TiNb₂V (space group #123) / ML-DFT (r2SCAN) / formation energy from the elements: 0.05 eV/atom
ZnNb₂P₃ (space group #164) / ML-DFT (r2SCAN) / formation energy from the elements: -0.64 eV/atom
Y₃Ta₄Co₅Cu₃Sb₉ (space group #1) / ML-DFT (r2SCAN) / formation energy from the elements: -0.44 eV/atom
Ba₆NiPtFe₂ (space group #146) / ML-DFT (r2SCAN) / formation energy from the elements: -0.02 eV/atom
Ca₂MgScTe₄ (space group #10) / ML-DFT (r2SCAN) / formation energy from the elements: -1.49 eV/atom
ZnAl₄SiP₆ (space group #122) / ML-HSEsol / formation energy from the elements: -0.61 eV/atom
LaCo5P2 (space group Immm) / ML-DFT (r2SCAN) / formation energy from the elements: -0.50 eV/atom
Tb₄MgRu₂ (space group #166) / ML-DFT (r2SCAN) / formation energy from the elements: -0.26 eV/atom